Rough figures, taken from calculations and perturbed at random.

For gallium-vacancy-assisted migration of gallium-site indium in β-Ga2O3 (C2/m, triply negative) (remark: The r2SCAN search in the smaller supercell gave a path whose top lies 0.4 eV above this path's highest saddle in that same cell), the approximate DFT-r2SCAN activation barrier for 3D migration (upper bound) is 2.43 eV.
At the approximate DFT-r2SCAN level, the activation barrier for 3D migration (upper bound) for diffusion of interstitial oxygen in hexagonal BN (P6_3/mmc, net charge 0) is 1.9 eV.
Entry for diffusion of interstitial bromine in tetragonal SnO (P4/nmm, singly negative) (remark: The lowest form's or the saddle's largest moves, in the smaller cell and then in HSE06, add up to over 0.8 Å, so HSE06's value is less sure): approximate DFT-r2SCAN activation barrier for 3D migration (upper bound) = 1.51 eV.
We consider diffusion of interstitial sodium in zircon-type HfSiO4 (I4_1/amd, singly positive), for which the approximate DFT-r2SCAN activation barrier for 3D migration (upper bound) is 2.18 eV.
Checked the approximate DFT-r2SCAN (0 1 0) in-plane migration barrier (upper bound) for diffusion of interstitial silver in ordered ferroelectric Hf0.5Zr0.5O2 (Pc, singly positive) and got about 1.76 eV.
Going by approximate DFT-r2SCAN, the activation barrier for 3D migration (upper bound) for oxygen-vacancy-assisted migration of oxygen-site fluorine in monoclinic ZrO2 (P2_1/c, singly positive) should be 2.70 eV.
Note on Pt migration by the interstitial mechanism in Ga2O3 (C2/m, β-phase, charge +2): (2 0 -1) in-plane migration barrier (upper bound) with approximate DFT-r2SCAN is 2.64 eV.
Turning to diffusion of interstitial cobalt in ordered ferroelectric Hf0.5Zr0.5O2 (Pc, triply positive) (remark: At the highest saddle the closed shell isn't the lowest electronic state; If the spin changes on the way, to 2 unpaired electrons, the barrier in r2SCAN in the smaller cell could be as low as 3.18 eV; If the spin changes on the way, to 4 unpaired electrons, the barrier in r2SCAN could be as low as 2.86 eV; If the spin changes on the way, to 4 unpaired electrons, the barrier in HSE06 could be as low as 2.88 eV), the approximate DFT-r2SCAN activation barrier for 3D migration (upper bound) amounts to about 4.71 eV.
Density functional theory with approximate DFT-r2SCAN puts the activation barrier for 3D migration (upper bound) for diffusion of interstitial cobalt in rutile GeO2 (P4_2/mnm, doubly positive, unpaired electrons: 1) (remark: By the program's test, r2SCAN's top is a crossing of two electronic states, and not a smooth saddle; If the spin changes on the way, to 3 unpaired electrons, the barrier in r2SCAN could be as low as 0.66 eV; If the spin changes on the way, to 3 unpaired electrons, the barrier in HSE06 could be as low as 0.41 eV) at 2.3 eV.
In this work, the activation barrier for 3D migration (upper bound) for Cu migration by the interstitial mechanism in Al2O3 (R-3c, corundum, charge +1) at the approximate DFT-r2SCAN level is about 2.8 eV.
Approximate DFT-r2SCAN predicts the (0 0 1) in-plane migration barrier (upper bound) for Ca migration by the interstitial mechanism in Al2O3 (C2/m, θ-phase, charge +2) to be 3.30 eV.
We report the approximate DFT-r2SCAN (1 0 0) in-plane migration barrier (upper bound) for zirconium-vacancy-assisted migration of zirconium-site scandium in monoclinic ZrO2 (P2_1/c, net charge -5) (remark: The guest and the vacancy have formal charges of one sign, so they may repel, and be kept together only by the definition) as about 2.49 eV.
